Subject: Ge₂P₃SN₄Cl₄F₅ ML-estimated φ
Hi, the value is 6.47 electronvolts.